Values estimated by a neural network for possibly hypothetical materials

Cs2TiO3(SeO3) in #148
functional: ML-DFT-r2SCAN
effective mass of holes: 12.4 mₑ

C6H7Br2N in P21/c
functional: ML-r²SCAN+rVV10
effective mass of holes: 5.2 mₑ

C10H26Cl2MgN6O8 in #2
functional: ML-r²SCAN+rVV10
effective mass of holes: 11.8 mₑ

NiCoSnO5 in #9
functional: ML-r²SCAN+U
effective mass of holes: 2.67 mₑ

BaNiPdO4 in #74
functional: ML-DFT-r2SCAN
effective mass of holes: 1.87 mₑ

RuSF2 in #21
functional: ML-r²SCAN+rVV10
effective mass of holes: 2.79 mₑ

LiSr2LaTe4 in #10
functional: ML-HSE06 with spin-orbit coupling where it matters, averaged at 300 K, over all directions
average effective mass of holes with the HSE06 hybrid functional: 0.76 mₑ

ordered CdSe0.2S0.8 in #119
functional: ML-r²SCAN, averaged at 300 K, over all directions
avg. m_h*: 0.95 mₑ

MnTlTaO5 in #15
functional: ML-DFT-r2SCAN
effective mass of holes: 4.7 mₑ

C8H6Br2O in #19
functional: ML-r²SCAN+rVV10
effective mass of holes: 6.6 mₑ

LiScInCuO4 in #84
functional: ML-DFT-r2SCAN
effective mass of holes: 4.1 mₑ

CsNaY2U2O10 in P-1
functional: ML-r²SCAN+rVV10
effective mass of holes: 3.9 mₑ

InScZrO5 in C2/c
functional: ML-DFT-r2SCAN
effective mass of holes: 2.75 mₑ

Rb2Ag2ThSe4 in #12
functional: ML-r²SCAN+rVV10
effective mass of holes: 0.94 mₑ

Mn3SiNi2As2O14 in #12
functional: ML-r²SCAN+U
effective mass of holes: 4.3 mₑ

Cr2MgTiO6 in #148
functional: ML-DFT-r2SCAN
effective mass of holes: 7.3 mₑ

Ba3GeW2O9 in #5
functional: ML-r²SCAN+U
effective mass of holes: 2.38 mₑ

H2FeCoO4 in P-3m1
functional: ML-r²SCAN+U
effective mass of holes: 4.1 mₑ

UO2(OH)2 in Cmce
functional: ML-r²SCAN+rVV10
effective mass of holes: 2.43 mₑ

CaBiAlS4 in P21/m
functional: ML-DFT-r2SCAN
effective mass of holes: 0.95 mₑ

Sn2TeI2 in Pnma
functional: ML-r²SCAN+rVV10
effective mass of holes: 0.54 mₑ

Ba4CuZnW2O12 in #83
functional: ML-DFT-r2SCAN
effective mass of holes: 1.58 mₑ

CsK2BaV2Se6 in Ibam
functional: ML-r²SCAN+rVV10
effective mass of holes: 6.4 mₑ

Na3PdGa3O8 in #166
functional: ML-DFT-r2SCAN
effective mass of holes: 2.75 mₑ

RaCa3Si3SnP8 in #122
functional: ML-DFT-r2SCAN
effective mass of holes: 1.01 mₑ

MgFe5O9 in #2
functional: ML-r²SCAN+rVV10
effective mass of holes: 3.7 mₑ

Rb2LiSbBr6 in #225
functional: ML-r²SCAN+rVV10
effective mass of holes: 1.25 mₑ

Sr2SnS4 in Ama2
functional: ML-r²SCAN+rVV10
effective mass of holes: 1.88 mₑ

BaTaF7 in #11
functional: ML-DFT-r2SCAN
effective mass of holes: 10.5 mₑ

AlGeIBr2 in #8
functional: ML-r²SCAN+rVV10
effective mass of holes: 0.40 mₑ

Ac2CoMnO6 in #225
functional: ML-r²SCAN+U
effective mass of holes: 0.82 mₑ

BaPt(GaO3)2 in #15
functional: ML-DFT-r2SCAN
effective mass of holes: 3.08 mₑ